Surrogate-model predictions

Calculations on FeAs2(010) grown on RbGeI3(110) with estimated r²SCAN+rVV10 yield an interface separation energy of 0.46 J/m^2.
With estimated r²SCAN+rVV10, we obtain for a Sb(0001)/anatase-type TiO2(001) stack (remark: this method failed a lab check: a work of adhesion's change between two substrates) a work of interfacial separation per unit area of 0.33 J/m^2.
With estimated r²SCAN+rVV10, we obtain for Nb(110) grown on Rb2PtS2(001) (remark: this method failed a lab check: work of separation) an interface separation energy of 0.36 J/m^2.
With estimated r²SCAN+rVV10, we obtain for TaMoN(001) grown on Ba3Nb2O8(0001) (remark: this method failed a lab check: work of separation) an interface separation energy of 0.44 J/m^2.
With estimated r²SCAN+rVV10, we obtain for Fd-3m HfW2(111) on P-31c Ti6O(10-10) an interface separation energy of 5.32 J/m^2.
With estimated r²SCAN+rVV10, we obtain for Cu3Sn(001) grown on NdMg2(111) an interface separation energy of 2.15 J/m^2.
Calculations on TiN(100) grown on NdMg2(110) with estimated r²SCAN+rVV10 yield an interface separation energy of 1.59 J/m^2.
Calculations on Mo(111) grown on ScPd3(110) with estimated r²SCAN+rVV10 yield an interface separation energy of 4.34 J/m^2.
Calculations on Mg(0001) on CaSnO3(001) (orthorhombic perovskite structure) with estimated r²SCAN+rVV10 (remark: this method failed a lab check: a work of adhesion's change between two substrates) yield a work of interfacial separation per unit area of 3.11 J/m^2.
With estimated r²SCAN+rVV10, we obtain for ZrTe2(0001) grown on PtSi(100) an interface separation energy of 0.69 J/m^2.
Calculations on P21/m TaSe3(001) on Fd-3m ScNi2(100) with estimated r²SCAN+rVV10 yield an interface separation energy of 2.49 J/m^2.
Calculations on BeTe(100) grown on cubic GeTe(100) with estimated r²SCAN+rVV10 yield an interface separation energy of 0.44 J/m^2.
Calculations on Ag2F(01-11) grown on ZnTe(110) with estimated r²SCAN+rVV10 (remark: this method failed a lab check: work of separation) yield an interface separation energy of 0.89 J/m^2.
Calculations on a Fe(110)/β-silicon nitride-type Si3N4(0001) stack with estimated r²SCAN+rVV10 (remark: this method failed its lab check) yield a work of interfacial separation per unit area of 3 J/m^2.
With estimated r²SCAN+rVV10, we obtain for CdGeAs2(110) grown on ThCl4(101) an interface separation energy of 0.34 J/m^2.
With estimated r²SCAN+rVV10, we obtain for Cmcm HfSi2(021) on R-3m RbHoS2(10-14) (remark: this method failed a lab check: work of separation) an interface separation energy of 0.7 J/m^2.
With estimated r²SCAN+rVV10, we obtain for Mo2GaC(0001) grown on CuMnAs(001) an interface separation energy of 4.41 J/m^2.
Calculations on TiH2(101) grown on LaBr3(11-20) with estimated r²SCAN+rVV10 (remark: this method failed a lab check: work of separation) yield an interface separation energy of 0.34 J/m^2.
Calculations on PdSb2(110) grown on HfMo2(110) with estimated r²SCAN+rVV10 yield an interface separation energy of 3.55 J/m^2.
Calculations on Ag3PSe4(110) grown on Cu2CdSiSe4(110) with estimated r²SCAN+rVV10 yield an interface separation energy of 0.51 J/m^2.
Calculations on SrTiO3(100) grown on KH(100) with estimated r²SCAN+rVV10 yield an interface separation energy of 1.8 J/m^2.
With estimated r²SCAN+rVV10, we obtain for PaAs2(001) grown on YGe3(010) an interface separation energy of 1.85 J/m^2.
Calculations on P63/mmc Cd(0001) on I41/amd MoB(001) with estimated r²SCAN+rVV10 yield an interface separation energy of 1.9 J/m^2.
With estimated r²SCAN+rVV10, we obtain for Nb3Sn(110) grown on Nb2AlC(0001) an interface separation energy of 4.43 J/m^2.
With estimated r²SCAN+rVV10, we obtain for TiAl3(001) grown on Ni2Ge(001) an interface separation energy of 4.26 J/m^2.
With estimated r²SCAN+rVV10, we obtain for β-MoTe2(001) grown on Ti(10-10) an interface separation energy of 2 J/m^2.
Calculations on Ir2Si(100) grown on Zr3Te(110) with estimated r²SCAN+rVV10 yield an interface separation energy of 5.86 J/m^2.
With estimated r²SCAN+rVV10, we obtain for Cu(111) grown on MnO(100) (remark: this method failed a lab check: work of separation) an interface separation energy of 1.31 J/m^2.
Calculations on ZrS(001) grown on As2Te3(201) with estimated r²SCAN+rVV10 (remark: this method failed a lab check: work of separation) yield an interface separation energy of 0.46 J/m^2.
Calculations on HfRu(110) grown on Nb(111) with estimated r²SCAN+rVV10 yield an interface separation energy of 3.85 J/m^2.
With estimated r²SCAN+rVV10, we obtain for a Fe(110)/C-ended Ti3AlC(111) stack (remark: this method has passed no lab check, and failed one on pairs that react) a work of interfacial separation per unit area of 4.77 J/m^2.
Calculations on P6/mmm CoSn(0001) on Pm-3m NbRh3(100) with estimated r²SCAN+rVV10 yield an interface separation energy of 4.75 J/m^2.